Task: estimate the ML-DFT (r2SCAN) result for monoclinic Ga2Al4Sr3O12 (P2_1/c).
Answer: bulk modulus 95 GPa

Task: estimate the ML-r²SCAN+U result for rhombohedral Ni2YSbO6 (R3).
Answer: bulk modulus 172 GPa

Q: What does ML-DFT (r2SCAN) give for orthorhombic RhSn11Ge3NbO32 (Fmm2)?
A: The bulk modulus is 216 GPa.

Task: estimate the ML-DFT (r2SCAN) result for monoclinic AlSb3 (P2/m).
Answer: bulk modulus 25.2 GPa